Estimates for ideal, clean interfaces

Within ML-r2SCAN+rVV10, tetragonal GeO₂ (100)/SiO₂ (110) [I4̄2d] is found to have an interface separation energy of 1.3 J m⁻².
Pb (001)/corundum-structured In₂O₃ (112̄0) was studied in ML-r2SCAN+rVV10 (remark: this method failed a lab check: a work of adhesion's change between two substrates), where its work of interfacial separation per unit area equals 0.76 J m⁻².